Output of a DFT surrogate for materials that may not exist:

According to ML-DFT (r2SCAN), a (0 0 1)-oriented surface of Mn$_{4}$Ba$_{10}$O$_{23}$F$_{2}$ [P2$_{1}$2$_{1}$2, No. 18] has an ionization potential of 3.9 eV.
According to ML-r²SCAN+rVV10, the (301) surface of Si3Ge10O26 [P4/mbm] has an ionization potential of 7.9 eV.